- Ta4MoS2 in #139: ML-r2SCAN+rVV10 predicted energy band gap 0.00 eV
- Cu(001) on top of calcite-structured CaCO3(10−14): ML-r2SCAN+rVV10 with HSE06 band edges n-type barrier height 3.50 eV